crystal	symmetry	functional	result
Na₂O₆OsZr	#225	ML-DFT (r2SCAN)	shear wave velocity 3.9 km/s
Mn₂Pt₃	#166	ML-revTPSS	average volume per atom 14 Å3/atom